Formula, Space group, Case, Functional, Result
Li8Al2S7, P21/c, -, ML-r²SCAN, mean lattice thermal conductivity with one isotope of each element at 300 K by the Boltzmann equation in r2SCAN 1.70 W/(m K)
Nb7LaO19, "R3m, No. 160", temperature: 300, ML-r²SCAN, mean lattice thermal conductivity with one isotope of each element at 300 K by the Boltzmann equation in r2SCAN 1.58 W/(m K)
Nb4Ca5O15, "P-3m1, No. 164", for T = 300 K, ML-r²SCAN, isotopically pure lattice thermal conductivity 2.46 W/(m K)
Sn2Co2NbTa, "Pm, No. 6", temperature: 300, ML-r²SCAN, mean lattice thermal conductivity with one isotope of each element at 300 K by the Boltzmann equation in r2SCAN 16.9 W/(m K)
CdP, "Pbca, No. 61", -, ML-r²SCAN, mean lattice thermal conductivity with one isotope of each element at 300 K by the Boltzmann equation in r2SCAN 2.72 W/(m K)
Tl2SnS3, Cmcm, -, ML-r2SCAN+rVV10, mean lattice thermal conductivity with one isotope of each element at 300 K by the Boltzmann equation in r2SCAN 0.58 W/(m K)
KAl2GeAs, P3m1, temperature: 300, ML-r2SCAN+rVV10, mean lattice thermal conductivity with one isotope of each element at 300 K by the Boltzmann equation in r2SCAN 6.6 W/(m K)
InTa3O9, "P63, No. 173", for T = 300 K, ML-r²SCAN, isotopically pure lattice thermal conductivity 1.78 W/(m K)
Ba6LuNaS8, "Immm, No. 71", -, ML-r²SCAN, mean lattice thermal conductivity with one isotope of each element at 300 K by the Boltzmann equation in r2SCAN 2.80 W/(m K)
AgLaTe2, "P-421m, No. 113", -, ML-r2SCAN+rVV10, mean lattice thermal conductivity with one isotope of each element at 300 K by the Boltzmann equation in r2SCAN 0.93 W/(m K)
GaSi4As, "Pmn21, No. 31", temperature: 300, ML-r²SCAN, mean lattice thermal conductivity with one isotope of each element at 300 K by the Boltzmann equation in r2SCAN 45 W/(m K)
RbLiMgS2, I-4m2, -, ML-r2SCAN+rVV10, mean lattice thermal conductivity with one isotope of each element at 300 K by the Boltzmann equation in r2SCAN 2.88 W/(m K)
USr2O4, "Pbam, No. 55", for T = 300 K, ML-r2SCAN+U, isotopically pure lattice thermal conductivity 7.1 W/(m K)
Mo6Sn4Tc5S15I5, "C2/c, No. 15", -, ML-r2SCAN+rVV10, mean lattice thermal conductivity with one isotope of each element at 300 K by the Boltzmann equation in r2SCAN 1.50 W/(m K)
Re3CeK8Cl24, "P21, No. 4", for T = 300 K, ML-r2SCAN+rVV10, isotopically pure lattice thermal conductivity 0.36 W/(m K)
VBa2N3, "C2/c, No. 15", for T = 300 K, ML-r²SCAN, isotopically pure lattice thermal conductivity 2.01 W/(m K)
Ba2Li2Bi2Te3Se3, P-6, at 300 K, ML-r2SCAN+rVV10, isotopically pure lattice thermal conductivity 1.04 W/(m K)
Ga4Bi4O11, P1, -, ML-r²SCAN, mean lattice thermal conductivity with one isotope of each element at 300 K by the Boltzmann equation in r2SCAN 1.42 W/(m K)
monoclinic WNb12O33, -, temperature: 300, ML-r²SCAN, mean lattice thermal conductivity with one isotope of each element at 300 K by the Boltzmann equation in r2SCAN 3.7 W/(m K)
Zn3Be3P4, "Pmm2, No. 25", temperature: 300, ML-r²SCAN, mean lattice thermal conductivity with one isotope of each element at 300 K by the Boltzmann equation in r2SCAN 4.4 W/(m K)
ScGaSnO5, Pca21, temperature: 300, ML-r²SCAN, mean lattice thermal conductivity with one isotope of each element at 300 K by the Boltzmann equation in r2SCAN 9.1 W/(m K)
GeAs2, "P-421m, No. 113", -, ML-r²SCAN, mean lattice thermal conductivity with one isotope of each element at 300 K by the Boltzmann equation in r2SCAN 11.8 W/(m K)
CsNiF5, P212121, temperature: 300, ML-r²SCAN, mean lattice thermal conductivity with one isotope of each element at 300 K by the Boltzmann equation in r2SCAN 0.72 W/(m K)
MnSi2MoO8, P212121, temperature: 300, ML-r²SCAN, mean lattice thermal conductivity with one isotope of each element at 300 K by the Boltzmann equation in r2SCAN 2.23 W/(m K)